Machine-learning estimates (not simulated directly):

compound; symmetry; method; imaginary dielectric function ε2 (interband only) at 5 eV
HfVCu₂; P4/nmm; ML-r²SCAN; 9.3
Ti₃Pd₃Se₄S₈; P3m1; ML-r2SCAN+rVV10; 7.25